However they are worded, all statements below give machine-learned estimates of the named method's results, not calculations or measurements. Some random noise has been added.

In estimated r2SCAN, the relaxed separation work (lower of the values for leaving the impurity on the film or on the substrate) associated with Pt(111) bonded to antifluorite-type Li2O(111) with Cl at a coverage of 1/3 ML in between (remark: not checked against measurements) is about 0.5 J/m².
Within estimated r2SCAN, the relaxed separation work (lower of the values for leaving the impurity on the film or on the substrate) for In(101) on C54-type TiSi2(010) with 8.6e14 Mg atoms per square centimetre trapped beneath the film (remark: not checked against measurements) comes to 1.2 J/m².
Estimated HSE06 predicts the association energy (energy released on pairing, with all species neutral) for the 1NN complex of substitutional Si on the O site with La at a site normally held by Ti in rutile TiO2 to be 2.1 eV.
With estimated HSE06, the binding energy (drop in energy from two distant neutral defects to one neutral pair) for one Ni atom in place of a host Ce atom adjacent to an extra Mo atom between lattice sites in fluorite CeO2 is about 3.5 eV.
For a system consisting of a layer of V(110) on a substrate of TiO2(100) (rutile structure) with Zr at an areal density of 3.7 nm^-2 sandwiched between them (remark: not checked against measurements), the estimated r2SCAN interfacial work of separation (both surfaces relaxed, impurity retained by the one that binds it more strongly) is about 2.8 J/m².
Question: For a single Cu interstitial at an interface site in the V3Ge/SiGe(001) stack (remark: an idealized interface), what is the best-site segregation energy (interface minus semiconductor interior) in estimated r2SCAN? Answer: -2.0 eV.
Density functional theory with estimated r2SCAN puts the segregation energy for interstitial N at the interface of GdSi on SiGe(110) (remark: an idealized interface) at -4.5 eV.
What does estimated HSE06 give for the total binding energy (energy released on assembling the neutral cluster from isolated neutral defects) of a vacant site bordered by two S and two B in substitutional positions in Si? about 7.09 eV.
The estimated r2SCAN segregation energy per dopant atom for an interstitial O atom sitting between the TaSi2 film and the Ge(110) surface (remark: an idealized interface) is -1.3 eV.
For germanium with Pt at an interstitial site sitting right next to S at a site normally held by Ge (remark: all defects neutral), we find the estimated HSE06 defect-defect binding energy to be 1.30 eV.
According to estimated r2SCAN+rVV10, the relaxed work of separation (impurity left on the energetically preferred surface) for NiAl(110) deposited over 11.4 atoms of N per square nanometre on TiC(110) (rock salt structure) (remark: this method has passed no lab check, and failed one on pairs that react) equals 2.49 J/m².
Using estimated r2SCAN, we find that the interface segregation energy (referenced to the dopant inside the semiconductor, negative if the best interface site attracts it) for the Nb3Ga2/Si(110) heterointerface hosting an interstitial Nb atom (remark: an idealized interface) is about -3.1 eV.
For reference, the estimated r2SCAN+rVV10 relaxed film-substrate work of separation for Cu(001) deposited over 0.62 ML of Si on SiO2(101) (α-cristobalite structure) (remark: this method failed a lab check: a work of adhesion's change between two substrates) is 0.44 J/m2.
Evaluating the interface segregation energy (referenced to the dopant inside the semiconductor, negative if the best interface site attracts it) for the Cr_i defect at the interface of SiGe(001) with an overlayer of Rh (fcc) (remark: an idealized interface) with estimated r2SCAN gives about -1.8 eV.
What does estimated HSE06 give for the binding energy (separated minus paired, all defects neutral) of the O monovacancy and one C atom in place of a host O atom in adjacent positions in the rhombohedral LaAlO3 lattice? 3.7 eV.
For a system consisting of an interstitial Hf atom at the buried interface of Lu-covered Si(110) (remark: an idealized interface), the estimated r2SCAN best-site segregation energy (interface minus semiconductor interior) is -1.77 eV.
For a complex of the Sb-on-F substitution and La substituting for Ca at nearest-neighbour separation in CaF2 (Fm-3m), estimated HSE06 gives the binding energy (neutral pair relative to its separate neutral parts, positive if bound) as 3.4 eV.
Estimated HSE06 | the nearest-neighbour pair of the Ni_i defect and Ni on a host lattice site in silicon | neutral binding energy (referenced to the two isolated neutral defects, positive if pairing is favoured) | 1.81 eV
